Machine-learning estimates for possibly hypothetical materials.

With ML-DFT (r2SCAN), we obtain for AgLiSe4 (P2/c) a pressure coefficient of the band gap dE_g/dP of -51 meV/GPa.